Surrogate-model predictions

Compound, Functional, Remark, Separation work [J/m^2]
TiN(100) grown on NaMgAs(101), ML-r²SCAN+rVV10, this method failed a lab check: work of separation, 0.85
PbZrO₃(100) grown on AgCuS(010), ML-r²SCAN+rVV10, -, 0.5
Fm-3m Ac(100) on P4/mmm TiAlN2(001) [rock salt (100)], ML-r²SCAN+rVV10, -, 1.62
Fdd2 Y3Ge5(011) on I-42d MgGeAs2(100), ML-r²SCAN+rVV10, this method failed a lab check: work of separation, 1.52